Approximate values from a learned model for possibly hypothetical materials

ML-r2SCAN+rVV10 run on orthorhombic ScVO₄(010) in Pbcn, orthorhombic finished: valence band maximum below the vacuum level = 8.19 eV
an ML model of the study of adsorption in HSE06 (starting from r2SCAN+rVV10's structures) run on monoclinic Nb₂RuPd₆(001) in C2/m, monoclinic finished: adsorption energy E_ads of O at the HSE06 level = 0.73 eV